Learned estimates of DFT results for real and hypothetical materials

formula	symmetry	case	method	remark	transition level ε(0/+) measured from the VBM [eV]
CsAs2Te4	No. 1	As vacancy	ML-HSE06	further charges may be stable	0.49
As2S3	P-1	Cl on S's site	ML-HSE06	further charges may be stable	1.15